Predictions of a model fitted to DFT for real and hypothetical materials (not first-principles results).

ML-DFT (r2SCAN) predicts that Ni4GdB [P6/mmm, #191] has a modulus of rigidity of 81 GPa.
ML-DFT (r2SCAN) predicts that RhRuCrGe [R3m, #160] has a modulus of rigidity of 92 GPa.